Machine-learning estimates, not calculations

* cubic CsH (100) with a cubic Al (110) overlayer: surrogate r2SCAN+rVV10 (remark: this method failed a lab check: work of separation) work of separation 0.5 J/m²
* cubic Si (111) with a tetragonal TaO<sub>2</sub> (110) overlayer: surrogate r2SCAN+rVV10 (remark: this method failed a lab check: work of separation) work of separation 2.1 J/m²
* Ni (111)/Fe2P-structured Pd<sub>2</sub>Si (10−11) stack: surrogate r2SCAN+rVV10 (remark: this method has passed no lab check, and failed one on pairs that react) work of separation 3.2 J/m²
* orthorhombic GaO<sub>2</sub>H (100) with an orthorhombic YGe<sub>3</sub> (010) overlayer: surrogate r2SCAN+rVV10 (remark: this method failed a lab check: work of separation) work of separation 1.2 J/m²
* I4/mcm Hf2Ge(101) on P-421m BaS3(101): surrogate r2SCAN+rVV10 (remark: this method failed a lab check: work of separation) work of separation 2.3 J/m²
* P-3m1 BaMg2As2(0001) on P3121 Se(10-10): surrogate r2SCAN+rVV10 work of separation 0.6 J/m²
* Fm-3m Pt(111) on P4/mcc TaTe4(100): surrogate r2SCAN+rVV10 work of separation 1.6 J/m²
* TaN (11-20) [P-6m2] with a hexagonal Zr<sub>5</sub>Si<sub>3</sub> (0001) overlayer: surrogate r2SCAN+rVV10 work of separation 4 J/m²
* cubic SiGe (110) with a cubic LaRh<sub>2</sub> (110) overlayer: surrogate r2SCAN+rVV10 (remark: this method failed a lab check: work of separation) work of separation 3.4 J/m²
* P-3m1 Tm2O2S(0001) on P212121 ZnO2H2(010): surrogate r2SCAN+rVV10 work of separation 1.2 J/m²
* monoclinic TaSe<sub>3</sub> (001) with a cubic AuZn (100) overlayer: surrogate r2SCAN+rVV10 work of separation 1.2 J/m²
* hexagonal AuSn (0001) with a trigonal V<sub>6</sub>C<sub>5</sub> (0001) overlayer: surrogate r2SCAN+rVV10 work of separation 2.7 J/m²
* C2/m TaSb2(20-1) on I-4 Ni3P(110): surrogate r2SCAN+rVV10 work of separation 1.8 J/m²
* tetragonal SnO<sub>2</sub> (101) with a trigonal AgScSe<sub>2</sub> (10-12) overlayer: surrogate r2SCAN+rVV10 work of separation 1.5 J/m²
* Au (111)/V-terminated 211 MAX-structured V<sub>2</sub>AlC (0001) stack: surrogate r2SCAN+rVV10 (remark: this method has passed no lab check, and failed one on pairs that react) work of separation 4.2 J/m²
* Au (111)/B-terminated rhombohedral MoB2-structured MoB<sub>2</sub> (0001) stack: surrogate r2SCAN+rVV10 (remark: this method has passed no lab check, and failed one on pairs that react) work of separation 2.4 J/m²